Output of a DFT surrogate for known or invented materials.

[ML-HSE06 with spin–orbit coupling] junction between Ga0.875Al0.125As and ZnSe, pseudomorphic on GaAs(001) (remark: this method failed a lab check): electron barrier from the first layer into the second = 0.00 eV
[ML-HSE06 with spin–orbit coupling] junction between Al0.625In0.375N and ZnO, pseudomorphic on ZnO(10−10) (remark: this method failed a lab check): electron barrier from the first layer into the second = -0.04 eV
[ML-HSE06 with spin–orbit coupling] junction between MgTe0.6875S0.3125 and Cd0.6875Zn0.3125Se, pseudomorphic on InP(110) (remark: this method failed a lab check): electron barrier from the first layer into the second = -1.16 eV
[ML-HSE06 with spin–orbit coupling] junction between GaSb and InSb0.125P0.875, pseudomorphic on InP0.5625Sb0.4375(001) (remark: this method failed a lab check): electron barrier from the first layer into the second = -0.46 eV
[ML-HSE06 with spin–orbit coupling] junction between Ga0.3125Al0.6875As and In0.625Ga0.375As0.8125Sb0.1875, pseudomorphic on Cd0.3125Mg0.6875S(110) (remark: this method failed a lab check): electron barrier from the first layer into the second = -0.73 eV
[ML-HSE06 with spin–orbit coupling] junction between GaAs and Al0.5Ga0.5As0.4375Sb0.5625, pseudomorphic on InP(110) (remark: this method failed a lab check): electron barrier from the first layer into the second = 0.87 eV
[ML-HSE06 with spin–orbit coupling] junction between CdSe0.625S0.375 and In0.5Al0.125Ga0.375As, pseudomorphic on InP(001) (remark: this method failed a lab check): electron barrier from the first layer into the second = 0.15 eV
[ML-HSE06 with spin–orbit coupling] junction between Al0.75In0.25Sb and Ga0.0625In0.9375Sb, pseudomorphic on InSb(110) (remark: this method failed a lab check): electron barrier from the first layer into the second = -0.63 eV
[ML-HSE06 with spin–orbit coupling] junction between GaP0.8125As0.1875 and Ge0.875Si0.125, pseudomorphic on GaAs(110) (remark: this method failed a lab check): electron barrier from the first layer into the second = -0.18 eV
[ML-HSE06 with spin–orbit coupling] junction between AlAs and In0.4375Ga0.5625As0.9375P0.0625, pseudomorphic on GaAs(001) (remark: this method failed a lab check): electron barrier from the first layer into the second = -0.41 eV
[ML-HSE06 with spin–orbit coupling] junction between Mg0.4375Cd0.5625S and ZnTe, pseudomorphic on ZnTe(001) (remark: this method failed a lab check): electron barrier from the first layer into the second = 0.86 eV
[ML-HSE06 with spin–orbit coupling] junction between Ga0.25Al0.75N and In0.125Al0.3125Ga0.5625N, pseudomorphic on GaN(10−10) (remark: this method failed a lab check): electron barrier from the first layer into the second = -0.80 eV
[ML-HSE06 with spin–orbit coupling] junction between In0.1875Al0.3125Ga0.5As and Al0.5625In0.4375As, pseudomorphic on Ge(110) (remark: this method failed a lab check): electron barrier from the first layer into the second = -0.11 eV
[ML-HSE06 with spin–orbit coupling] junction between Ga0.1875Al0.8125P and InAs, pseudomorphic on GaAs0.3125P0.6875(001) (remark: this method failed a lab check): electron barrier from the first layer into the second = -0.49 eV
[ML-HSE06 with spin–orbit coupling] In0.6875Al0.0625Ga0.25As/InAs0.125P0.875 on InSb(001) (remark: this method failed a lab check): electron barrier from the first layer into the second = 0.32 eV
[ML-HSE06 with spin–orbit coupling] junction between Cd0.9375Zn0.0625Te and Hg0.5Mg0.5S0.25Te0.75, pseudomorphic on Hg0.0625Cd0.9375Te(001) (remark: this method failed a lab check): electron barrier from the first layer into the second = -0.38 eV